Neural-network predictions (not simulated directly)

At the ML-r2SCAN+rVV10 shifted to the HSE06 gap level, Ga2RhO4 (P-1, #2) shows a theoretical maximum power conversion efficiency of a 0.5 μm thick solar cell from direct absorption of 22.0 %. According to ML-r2SCAN+U shifted to the HSE06 gap, Zn2NiBiO6 (P21/c, #14) has a theoretical maximum power conversion efficiency of a 0.5 μm thick solar cell from direct absorption of 25.4 %. At the ML-r2SCAN+rVV10 shifted to the HSE06 gap level, HfW4Br2Cl22 (C2/c, #15) shows a theoretical maximum power conversion efficiency of a 0.5 μm thick solar cell from direct absorption of 20.6 %. According to ML-r2SCAN shifted to the HSE06 gap, Tl4YAgW2O12 (P4/mmm, #123) has a theoretical maximum power conversion efficiency of a 0.5 μm thick solar cell from direct absorption of 12.0 %. According to ML-r2SCAN shifted to the HSE06 gap+SOC, BiVTeO6 (P-31c) has a theoretical maximum power conversion efficiency of a 0.5 μm thick solar cell from direct absorption of 22.0 %. At the ML-r2SCAN shifted to the HSE06 gap+SOC level, KH2Br3 (C2/c, #15) shows a theoretical maximum power conversion efficiency of a 0.5 μm thick solar cell from direct absorption of 0.0 %. At the ML-r2SCAN+rVV10 shifted to the HSE06 gap level, Li3AsSe3 (P213) shows a theoretical maximum power conversion efficiency of a 0.5 μm thick solar cell from direct absorption of 4.8 %. According to ML-r2SCAN shifted to the HSE06 gap, SrCrSeO6 (C2, #5) has a theoretical maximum power conversion efficiency of a 0.5 μm thick solar cell from direct absorption of 5.6 %. According to ML-r2SCAN+rVV10 shifted to the HSE06 gap, CsInIr2H8 (R-3, #148) has a theoretical maximum power conversion efficiency of a 0.5 μm thick solar cell from direct absorption of 2.1 %. According to ML-r2SCAN+rVV10 shifted to the HSE06 gap, GeN2Br2 (C2/m, #12) has a theoretical maximum power conversion efficiency of a 0.5 μm thick solar cell from direct absorption of 0.9 %. According to ML-r2SCAN shifted to the HSE06 gap, Sc5Nb9Sn6O30 (C2/c, #15) has a theoretical maximum power conversion efficiency of a 0.5 μm thick solar cell from direct absorption of 22.0 %. According to ML-r2SCAN+U shifted to the HSE06 gap, Cs4Fe4(PO4)5 (Cc, #9) has a theoretical maximum power conversion efficiency of a 0.5 μm thick solar cell from direct absorption of 7.5 %. At the ML-r2SCAN shifted to the HSE06 gap level, Sc2Ti3Ga2O12 (P-1, #2) shows a theoretical maximum power conversion efficiency of a 0.5 μm thick solar cell from direct absorption of 0.1 %. At the ML-r2SCAN+U shifted to the HSE06 gap level, Mn2ZrO4 (P4322, #95) shows a theoretical maximum power conversion efficiency of a 0.5 μm thick solar cell from direct absorption of 0.2 %. According to ML-r2SCAN+U+rVV10 shifted to the HSE06 gap, SnGa2Cl8 (Pc) has a theoretical maximum power conversion efficiency of a 0.5 μm thick solar cell from direct absorption of 0.0 %. At the ML-r2SCAN shifted to the HSE06 gap level, GaSeS (P21/c) shows a theoretical maximum power conversion efficiency of a 0.5 μm thick solar cell from direct absorption of 9.4 %.